Estimated by a model fitted to DFT

When Asᵢ migration in rutile titanium dioxide [P4₂/mnm] (1+ charge state) is calculated with ML-predicted r2SCAN meta-GGA, the migration barrier is 0.73 eV.
When Agᵢ migration in hexagonal lanthanum oxide [P3̄m1] (2+ charge state) is calculated with ML-predicted r2SCAN meta-GGA, the migration barrier is 0.81 eV.
When Tiᵢ migration in wurtzite aluminum nitride [P6₃mc] (3+ charge state) is calculated with ML-estimated r2SCAN meta-GGA, the migration barrier is 2.13 eV.
We ran ML-predicted r2SCAN meta-GGA on Reᵢ migration in monoclinic zirconia [P2₁/c] (4+ charge state) and found that its migration barrier is 2.64 eV.
When Mgᵢ migration in α-quartz silica [P3₂21] (neutral charge state) is calculated with surrogate r2SCAN meta-GGA, the migration barrier is 0.72 eV.
We ran estimated r2SCAN meta-GGA on C-vacancy-assisted migration of C-site S in 4H-silicon carbide [P6₃mc] (1- charge state) and found that its migration barrier is 3.46 eV.
When Asᵢ migration in rhombohedral lanthanum aluminate [R3̄c] (1- charge state) is calculated with ML-r2SCAN meta-GGA, the migration barrier is 0.92 eV.
We ran ML-r2SCAN meta-GGA on Pdᵢ migration in zinc-blende ZnTe [F4̄3m] (neutral charge state) and found that its migration barrier is 0.33 eV.
We ran estimated r2SCAN meta-GGA on Asᵢ migration in orthorhombic yttrium fluoride [Pnma] (1+ charge state) and found that its migration barrier is 0.9 eV.
We ran ML-r2SCAN meta-GGA on Biᵢ migration in monoclinic hafnium oxide [P2₁/c] (5+ charge state) and found that its migration barrier is 2.38 eV.
We ran estimated HSE06 hybrid DFT on Pdᵢ migration in corundum alumina [R3̄c] (3+ charge state) and found that its migration barrier is 3.1 eV.
We ran ML-estimated r2SCAN meta-GGA on Kᵢ migration in cuprite cuprous oxide [Pn3̄m] (1+ charge state) and found that its migration barrier is 0.29 eV.
We ran ML-predicted r2SCAN meta-GGA on Wᵢ migration in bixbyite yttrium oxide [Ia3̄] (neutral charge state) and found that its migration barrier is 1.93 eV.
When C migration by the interstitial mechanism in GeO2 [P42/mnm] (rutile, charge +2) is calculated with surrogate HSE06 hybrid DFT, the migration barrier is 1.51 eV.
When O-vacancy-assisted migration of O-site F in wurtzite beryllium oxide [P6₃mc] (1+ charge state) is calculated with surrogate r2SCAN meta-GGA, the migration barrier is 4.7 eV.
When Mnᵢ migration in zinc-blende indium phosphide [F4̄3m] (1+ charge state) is calculated with ML-predicted r2SCAN meta-GGA, the migration barrier is 0.62 eV.
When Pt migration by the interstitial mechanism in InGaAs2 [P-4m2] (ordered zinc-blende, charge 0) is calculated with ML-r2SCAN meta-GGA, the migration barrier is 0.4 eV.
We ran ML-predicted HSE06 hybrid DFT on Wᵢ migration in β-gallium oxide [C2/m] (2+ charge state) and found that its migration barrier is 1.26 eV.
When Hf migration by the interstitial mechanism in GaP [F-43m] (zinc-blende, charge 0) is calculated with ML-predicted r2SCAN meta-GGA, the migration barrier is 1.58 eV.
When Inᵢ migration in wurtzite zinc oxide [P6₃mc] (1+ charge state) is calculated with ML-estimated r2SCAN meta-GGA, the migration barrier is 0.67 eV.
When Reᵢ migration in bulk 2H-tungsten disulfide [P6₃/mmc] (1+ charge state) is calculated with ML-HSE06 hybrid DFT, the migration barrier is 1.33 eV.
We ran ML-r2SCAN meta-GGA on Hᵢ migration in orthorhombic nickel monosilicide [Pnma] and found that its migration barrier is 0.56 eV.
We ran surrogate r2SCAN meta-GGA on Brᵢ migration in diamond-cubic carbon [Fd3̄m] (3+ charge state) and found that its migration barrier is 5.1 eV.
We ran estimated r2SCAN meta-GGA on Moᵢ migration in rutile tin dioxide [P4₂/mnm] (6+ charge state) and found that its migration barrier is 1.29 eV.
We ran ML-predicted HSE06 hybrid DFT on He migration by the interstitial mechanism in Si3N4 [P63/m] (β-phase, charge +2) and found that its migration barrier is 0.55 eV.
We ran ML-predicted HSE06 hybrid DFT on As migration by the vacancy mechanism in Y3Al5O12 [Ia-3d] (garnet, on O's site, paired with a vacancy of O, charge +1) and found that its migration barrier is 2.55 eV.
When Taᵢ migration in rhombohedral yttrium oxyfluoride [R3̄m] (2+ charge state) is calculated with surrogate HSE06 hybrid DFT, the migration barrier is 1.78 eV.
We ran ML-r2SCAN meta-GGA on Taᵢ migration in bulk 2H-tungsten diselenide [P6₃/mmc] (1+ charge state) and found that its migration barrier is 1.63 eV.
We ran ML-estimated HSE06 hybrid DFT on interstitial vanadium diffusion in diamond-cubic silicon [Fd3̄m] (1+ charge state) and found that its migration barrier is 1.25 eV.
When Pdᵢ migration in zircon-type ZrSiO₄ [I4₁/amd] (2+ charge state) is calculated with estimated r2SCAN meta-GGA, the migration barrier is 0.85 eV.
When Mo migration by the vacancy mechanism in TiSi2 [Fddd] (C54, on Si's site, paired with a vacancy of Si) is calculated with surrogate r2SCAN meta-GGA, the migration barrier is 1.7 eV.
We ran ML-HSE06 hybrid DFT on O migration by the interstitial mechanism in GaN [P63mc] (wurtzite, charge -2) and found that its migration barrier is 1.62 eV.